Properties predicted by machine learning for real and hypothetical materials (not calculations).

When Ta-site W in Li7TaO6 (R3) is calculated with ML-DFT-HSE06 (remark: further charges may be stable), the (+1/0) donor level above the valence band is 3.84 eV. We ran ML-DFT-HSE06 on Cr on Mg's site in MgZnSe2 (Cm) (remark: further charges may be stable) and found that its (+1/0) donor level above the valence band is 0.63 eV. When O-site N in TlVO(SO4)2 (P2_12_12_1) is calculated with ML-r²SCAN with HSE06 band edges (remark: further charges may be stable), the (+1/0) donor level above the valence band is 0.85 eV. We ran ML-r²SCAN with HSE06 band edges on H in an interstitial position in LaBiGeO6 (P312) (remark: further charges may be stable) and found that its (+1/0) donor level above the valence band is 2.96 eV. When Ag-site Y in Ag2Ti4O9 (C2/m) is calculated with ML-r²SCAN with HSE06 band edges (remark: further charges may be stable), the (+1/0) donor level above the valence band is 2.82 eV. When N vacancy in C17H17NO4Zn (C2) is calculated with ML-DFT-HSE06 (remark: further charges may be stable), the (+1/0) donor level above the valence band is 0.50 eV. We ran ML-DFT-HSE06 on interstitial Sn in CaSnN2 (Pna21) (remark: further charges may be stable) and found that its (+1/0) donor level above the valence band is 2.17 eV. When Sn-site Sb in LiNbO3-type MgSnO3 is calculated with ML-DFT-HSE06 (remark: further charges may be stable), the (+1/0) donor level above the valence band is 4.10 eV. We ran ML-DD-RSH-CAM on H in an interstitial position in MgCd2Se2S (Cmc2_1) (remark: further charges may be stable) and found that its (+1/0) donor level above the valence band is 2.63 eV. We ran ML-r²SCAN with HSE06 band edges on interstitial Ge in MgGe2Se3 (Immm) (remark: further charges may be stable) and found that its (+1/0) donor level above the valence band is 0.55 eV. When O on N's site in MoN2 (Fd-3m) is calculated with ML-DFT-HSE06 (remark: further charges may be stable), the (+1/0) donor level above the valence band is 1.11 eV. We ran ML-r²SCAN with HSE06 band edges on Cd-site Y in CdGeAsP (Cc) (remark: further charges may be stable) and found that its (+1/0) donor level above the valence band is 1.03 eV. When a S-site vacancy in AgCuZrS3 (Pnma) is calculated with ML-r²SCAN with HSE06 band edges (remark: further charges may be stable), the (+1/0) donor level above the valence band is 0.73 eV. We ran ML-r²SCAN with HSE06 band edges on antisite vanadium on the Pr sublattice in Pr3VO7 (P6_3) (remark: further charges may be stable; 4f levels left out) and found that its (+1/0) donor level above the valence band is 2.81 eV. When S-site F in ZnGa2S4 (Imma) is calculated with ML-DFT-HSE06 (remark: further charges may be stable), the (+1/0) donor level above the valence band is 1.27 eV. When antisite Nb on the In sublattice in monoclinic InNbO4 is calculated with ML-r²SCAN with HSE06 band edges (remark: further charges may be stable), the (+1/0) donor level above the valence band is 4.11 eV.